The room-temperature ML-estimated Poisson's ratio for LaHo₂TaO₇ is approximately 0.25.